## intermetallic DyHf (space group Cmcm, no. 63)
ML-r2SCAN meta-GGA results
remark: without LO-TO splitting
top optical phonon: 132 cm-1

## Sn3IrSe8 (space group C2/m)
ML-r²SCAN+rVV10 results
remark: without LO-TO splitting
top optical phonon: 242 cm-1

## CrBF₅ (space group C2/c, no. 15)
ML-r²SCAN+U results
remark: without LO-TO splitting
top optical phonon: 1128 cm-1

## PbSc₂Ta₂N₆ (lead scandium tantalum nitride) (space group R3̄, no. 148)
ML-r2SCAN meta-GGA results
remark: without LO-TO splitting
top optical phonon: 749 cm-1

## intermetallic YAg₁₂ (space group I4/mmm, no. 139)
ML-r2SCAN meta-GGA results
remark: without LO-TO splitting
top optical phonon: 203 cm-1

## intermetallic CaMg₃Sn₂ (space group C2/m, no. 12)
ML-r2SCAN meta-GGA results
remark: without LO-TO splitting
top optical phonon: 262 cm-1

## Ba₂V₂O₇ (barium vanadium oxide) (space group C2/m, no. 12)
ML-r2SCAN meta-GGA results
remark: without LO-TO splitting
top optical phonon: 937 cm-1

## Ag2CdMg3Ga2S8 (space group P1)
ML-r²SCANh results
remark: without LO-TO splitting
top optical phonon: 375 cm-1

## SnBiSbO₆ (space group P1, no. 1)
ML-r2SCAN meta-GGA results
remark: without LO-TO splitting
top optical phonon: 719 cm-1

## CuPbRhO₄ (copper lead rhodium oxide) (space group Imma, no. 74)
ML-r2SCAN meta-GGA results
remark: without LO-TO splitting
top optical phonon: 559 cm-1

## TiSi₈NiH₆O₁₆ (space group C2, no. 5)
ML-r2SCAN meta-GGA results
remark: without LO-TO splitting
top optical phonon: 2702 cm-1

## Sr₃Mg₂Ga₃H₁₉ (strontium magnesium gallium hydride) (space group P3₁12, no. 151)
ML-r2SCAN meta-GGA results
remark: without LO-TO splitting
top optical phonon: 1771 cm-1